Source of all values: a machine-learned model estimating the named method's output, not calculations or measurements. Some random noise has been added.

Property: interfacial dopant segregation energy; system: an interface between Ru2Si and SiGe(110) containing Fe at an interstitial site (remark: an idealized interface); estimated r2SCAN meta-GGA value: -1.5 eV.
Estimated r2SCAN meta-GGA puts the solute segregation energy (energy with the dopant at its preferred interface site less that with it in the semiconductor) for substitutional B on the Si site at the Si(111) face beneath a layer of W (remark: an idealized interface) at -0.47 eV.
Modelling the Sc_i defect in the interfacial region of Rh2Si (Co2Si type)/Si(111) (remark: an idealized interface) with estimated r2SCAN meta-GGA, one finds that the dopant segregation energy (best interface site relative to the semiconductor interior, negative if the interface is preferred) is -3.2 eV.
Our estimated r2SCAN meta-GGA estimate of the interface segregation energy for an interstitial Co atom at the interface of Si(110) with an overlayer of W (remark: an idealized interface) is -1.9 eV.
Estimated r2SCAN meta-GGA | a single H interstitial at the interface of Yb on Si(111) (remark: an idealized interface) | dopant segregation energy (positive if the dopant prefers the semiconductor interior to every interface site) | -1.05 eV
For substitutional N on the Si site at the SiGe(001) face beneath a layer of TiSi (FeB type) (remark: an idealized interface), the dopant segregation energy at the estimated r2SCAN meta-GGA level of theory is about -2.95 eV.
At the estimated r2SCAN meta-GGA level, the segregation energy (best interface site versus semiconductor bulk, negative values favour pile-up) for an interstitial B atom at the interface that Si(001) forms with amorphous Y2O3 (remark: an idealized interface; a learned potential made the glass) is -2.1 eV.
The value we adopt for the estimated r2SCAN meta-GGA segregation energy (final minus initial energy as the dopant leaves the semiconductor interior for the best interface site) of one Mn atom in an interstitial position at the interface that Si(001) forms with amorphous Zr0.9Al0.1O1.95 (remark: an idealized interface; a learned potential made the glass) is 0.0 eV.
For substitutional S on the Si site at the interface between Zr3In and Si(001) (remark: an idealized interface), the best-site segregation energy (interface minus semiconductor interior) at the estimated r2SCAN meta-GGA level of theory is -3.05 eV.
The value we adopt for the estimated r2SCAN meta-GGA best-site segregation energy (interface minus semiconductor interior) of vanadium at an interstitial site at the interface between Sr5Si3 and SiGe(001) (remark: an idealized interface) is about -0.9 eV.
Question: For a single Li interstitial located at the Ge(001)/Ru boundary (remark: an idealized interface), what is the segregation energy (final minus initial energy as the dopant leaves the semiconductor interior for the best interface site) in estimated r2SCAN meta-GGA? Answer: -0.78 eV.
Modelling the Fe interstitial placed at the amorphous Ta0.7Ga0.3O2.2-on-Si(001) interface (remark: an idealized interface; a learned potential made the glass) with estimated r2SCAN meta-GGA, one finds that the segregation energy (minimum dopant energy over interface sites minus its energy within the semiconductor) is -0.05 eV.
Q: What is the estimated r2SCAN meta-GGA solute segregation energy (energy with the dopant at its preferred interface site less that with it in the semiconductor) for one Mo atom in an interstitial position placed at the V3Si-on-Ge(110) interface (remark: an idealized interface)? A: about -3.4 eV.
As for a single O interstitial at the buried interface of amorphous Mg0.8Al0.2O1.1-covered Si(001) (remark: an idealized interface; a learned potential made the glass), the best-site segregation energy with estimated r2SCAN meta-GGA comes out at -0.9 eV.
At the estimated r2SCAN meta-GGA level, the bulk-to-interface segregation energy for the Ga-on-Si substitution at the interface of Si(110) with an overlayer of YZn3 (relaxed from COD 2106397) (remark: an idealized interface) is -0.44 eV.
Method: estimated r2SCAN meta-GGA; property: segregation energy (negative when the best interface site is more stable than a site inside the semiconductor); structure: an extra Al atom between lattice sites at the interface between V2B3 and Si(001) (remark: an idealized interface); value: about -2.88 eV.
